Surrogate-model predictions

We ran surrogate r2SCAN+rVV10 on the cubic BAs(110)/trigonal GeO<sub>2</sub>(10-11) interface and found that its work of separation (WoS) is 1.45 J m⁻².
We ran surrogate r2SCAN+rVV10 on I4/mcm Ta2Si(112) on P42/mnm TaO2(100) and found that its work of separation (WoS) is 3.07 J m⁻².